Estimates, from a fitted model

Columns: ML-estimated formation enthalpy per atom [eV per atom]; ML-estimated hardness [GPa]; ML-estimated volume per atom V₀ [Å³]; ML-estimated thermal conductivity λ [W m⁻¹ K⁻¹]
Mo2.1Pt0.9 [Immm] is -0.17, 7.2, 15.33, 20
K5La19O31 is -3.45, 5.7, 17.12, 1.9
YGe2 [P-3m1] is -0.66, 3.4, 20.7, 14
Cu₇Ir is 0.02, 3.7, 12.18, 67
As₄GaSbZn₆ is -0.28, 3.7, 21.5, 3.0
AsPt₃ [#221] is -0.23, 2.9, 15.24, 4.0
TbSn2Ru is -0.60, 3.5, 21.5, 10
molybdenum dinitride is -0.25, 24, 9.72, 56
Bi₁₂Br₆ClLuO₁₆ is -1.44, 1.9, 19.40, 0.71
CaCd₆PbYb is -0.33, 1.6, 24.4, 22
Ba4CaF10 is -4.19, 1.6, 17.96, 2.6
FeZn₂ is -0.05, 3.1, 13.65, 21
BaORb [#139] is -1.72, 1.2, 40.0, 4.1
Ge2Ni3 is -0.32, 5.6, 12.57, 14
MgGa2Cu is -0.19, 4.0, 16.22, 61
Ge₁₃Ru is -0.02, 5.5, 18.81, 13
BaGe₄ is -0.35, 2.3, 24.0, 6.8
platinum(II) iodide is -0.16, 1.0, 32.3, 2.5
Nb₁.₄₃Ni₁₁.₅₇ [#166] is -0.16, 5.1, 11.53, 36
Co₂InTi is -0.35, 7.6, 13.90, 28
Br₂Ge₂O is -0.89, 1.2, 25.9, 1.0
Fe₅Pb₃ is 0.17, 2.4, 17.28, 6.7
Br₂CHo₂O₂ [#164] is -2.59, 3.9, 20.5, 2.6
cesium pentafluorotellurate(IV) [#62] is -2.48, 1.2, 19.74, 0.61